crystal, method, remark, work of separation [J/m²]
Pt(111)–Nb-ended NbB2(0001) interface, ML-r²SCAN+rVV10, this method failed a lab check, 6.0
Ru(0001)–TiN(001) interface, ML-r²SCAN+rVV10, this method failed a lab check, 2.9
Ru(0001)–YAlO3(001) interface, ML-r²SCAN+rVV10, this method failed a lab check, 1.7
Sr(111) on Mo-ended Mo3Si(110) (A15 structure), ML-r²SCAN+rVV10, this method failed a lab check, 2.1